Neural-network predictions for real and hypothetical materials:

Compound  Symmetry  Theory  Average electron effective mass [m_0]
C₈Br₁₀Sb₄O₂  C2  ML-r²SCAN+rVV10  1.82
Cs₂NaMoBr₆  Fm3̄m  ML-r²SCAN+U+rVV10  0.85
C₄H₄Li₂O₆  C222₁  ML-r²SCAN+rVV10  4.2
Sb₅H₁₅Cl₂NPW  P1̄  ML-r²SCAN+rVV10  1.25